Estimates from a network trained on simulations for real and hypothetical materials (not calculations):

crystal & functional & interfacial energy γ [J m⁻²] \\
\hline
AgZn/Cd$_2$SeTe(110) metal-semiconductor junction & ML-r2SCAN & 0.54 \\
Ni$_2$Ga$_3$/Si(111) metal-semiconductor junction, with segregated Hf & ML-r2SCAN & 0.46 \\
Ti$_5$Sn$_3$/O-terminated diamond(001) metal-semiconductor junction & ML-r2SCAN & -5.01 \\
Rh$_2$Sn/CdZnTe$_2$(001) metal-semiconductor junction & ML-r2SCAN & 0.78 \\
NiSi$_2$/BAs(110) metal-semiconductor junction & ML-r2SCAN & 1.22 \\
Cr$_3$Ga/InAs(110) metal-semiconductor junction & ML-r2SCAN & 1.56 \\
Hf$_5$Sn$_3$/InGaAs$_2$(001) metal-semiconductor junction & ML-r2SCAN & -0.15 \\
TiRu/AlP(110) metal-semiconductor junction & ML-r2SCAN & 1.23 \\
PdCoO2 on ZnO(10-10) & ML-r2SCAN & 0.12 \\
TiNi/6H-SiC(0001) metal-semiconductor junction & ML-r2SCAN & 1.15 \\
NbAl$_3$/O-terminated diamond(001) metal-semiconductor junction & ML-r2SCAN & -3.72 \\
V3Si on ZnO(10-10) & ML-r2SCAN & 0.60 \\
IrSn on 3C-SiC(110) & ML-r2SCAN & 1.69 \\
Nb$_2$AlC/CdS(10$\bar{1}$0) metal-semiconductor junction & ML-r2SCAN & -0.22 \\
ScAu/GaN(0001) metal-semiconductor junction & ML-r2SCAN & 0.27 \\
MgIn/AlN(10$\bar{1}$0) metal-semiconductor junction & ML-r2SCAN & 1.56 \\